Rough figures, taken from calculations and perturbed at random

Compound & System & Method & Remark & Result \\
\hline
m-HfO2 & nearest-neighbour configuration of substitutional Ca on the Hf site and a single W atom replacing Hf & approximate HSE06 & the host may rearrange around Ca_Hf–W_Hf(+3); the host may rearrange around Ca_Hf(0) & stabilization energy of the pair in Ca_Hf(0) + W_Hf(+2) + h⁺ → Ca_Hf–W_Hf(+3) 0.4 eV \\
α-Al2O3 & C at an O site next to an extra, interstitial Cu atom & approximate HSE06 & C_O–Cu_i(+5) can rearrange into a lower defect; C_O–Cu_i(+5) may not be converged; C_O–Cu_i(+4) may not be converged; the host may rearrange around C_O–Cu_i(+5); a level of C_O–Cu_i may be missing & +5/+4 level, VBM-referenced 0.54 eV \\